Surrogate-model predictions

ML-predicted DFT-HSE06 run on monoclinic HfO2 (P21/c), Ca on Hf's site next to Ca on Hf's site (remark: shallow levels aren't counted) finished: transition level above valence band (-2/-4) = 2.04 eV
ML-DFT-HSE06 run on ordered Hf0.5Zr0.5O2 (Pc), P-La pair (P_Hf–La_Zr), ordered mixed crystal (remark: shallow levels aren't counted) finished: transition level above valence band (+2/+1) = 0.52 eV